Estimated by a model fitted to DFT

formula & method & remark & work of interfacial separation [J m-2] \\
\hline
monoclinic MoO$_{2}$(100) grown on 1:2 ordered perovskite Ba$_{3}$MgNb$_{2}$O$_{9}$(0001) & ML-predicted r²SCAN+rVV10 & this method failed a lab check: work of separation & 1.42 \\
I-43m Pd16S7(110) on Fm-3m TbTe(100) & ML-predicted r²SCAN+rVV10 & - & 2.12 \\